Predictions of a model fitted to DFT for real and hypothetical materials (not simulated directly).

When Li_Mg in ordered Mg0.25Zn0.75S (space group P-43m) (growth conditions most conducive to defect formation) is calculated with ML-r2SCAN with HSE06 band edges (remark: further charges may be stable), the formation energy with Fermi level in mid gap is -0.1 eV. We ran ML-r2SCAN with HSE06 band edges on C_O in ordered In1.5Al0.5O3 (space group R-3) (growth conditions most conducive to defect formation) (remark: further charges may be stable) and found that its formation energy with Fermi level in mid gap is 3.9 eV. We ran ML-r2SCAN with HSE06 band edges on interstitial H in FeAs2 (space group Pnnm) (in the growth that favours it most) (remark: further charges may be stable) and found that its formation energy with Fermi level in mid gap is 1.4 eV. When Ca on Dy's site in DyPS4 (space group I41/acd) (in the growth that favours it most) is calculated with ML-r2SCAN with HSE06 band edges (remark: further charges may be stable), the formation energy with Fermi level in mid gap is 0.0 eV. When interstitial H in BeCa2O3 (space group P-3m1) is calculated with an ML model of the study of a defect (r2SCAN, against HSE06's band edges) (remark: further charges may be stable), the defect's formation energy in mid-gap, under the growth that favours it is 1.4 eV. We ran an ML model of the study of a defect (r2SCAN, against HSE06's band edges) on O_N in WHf4SrN8 (space group Pcca) (remark: further charges may be stable) and found that its defect's formation energy in mid-gap, under the growth that favours it is -0.3 eV. We ran an ML model of the study of a defect (r2SCAN, against HSE06's band edges) on H_i in WTi4ZrO13 (space group C2/m) (remark: further charges may be stable) and found that its defect's formation energy in mid-gap, under the growth that favours it is -0.6 eV. When Lu_i in ScLuGeO5 (space group R-3) (growth conditions most conducive to defect formation) is calculated with ML-r2SCAN with HSE06 band edges (remark: further charges may be stable), the formation energy with Fermi level in mid gap is 3.9 eV.